1. Ba8GaIn2 (C2/m, no. 12), (10-1) surface: ML-DFT-r2SCAN surface energy 0.4 J/m²
2. O3TiTl (Pm, no. 6): ML-r2SCAN+U formation energy -2.3 eV per atom
3. amorphous Zr71Sr16Ti13 oxynitride with 17% N: ML-r2SCAN with HSE06's shift (remark: a learned potential made the glass; this method failed a lab check) estimated Tauc gap 3.7 eV
4. K4AtBr3 (Cmmm): ML-r2SCAN+rVV10 formation energy -1.8 eV per atom
5. junction between SrHf0.5Ti0.5O3 and LaAl0.5Y0.5O3 (substrate: BiSc0.25In0.75O3(001)): an ML model of a dielectric-dependent hybrid + SOC (remark: this method failed a lab check) electron barrier from the first layer into the second 2.0 eV
6. AgIn3Sb2Se2 (P-4m2, no. 115): ML-DFT-HSE06 estimated band gap 0.2 eV
7. Rb2AlF5 (Pm-3m): ML-DFT-r2SCAN hole mass 11 m_e
8. AsF4 (P2_1/c, no. 14): ML-DFT-r2SCAN estimated band gap 5.5 eV